ML-r2SCAN+SOC gives LiP4N7 (space group P2/m, monoclinic) a spin-splitting coefficient α for conduction electrons of 0.0000 eV Å.
ML-r2SCAN+rVV10 gives the hexagonal NbSi2(0001)/tetragonal Bi2O2Se(112) interface a closest atomic contact across the interface of 1.83 Å.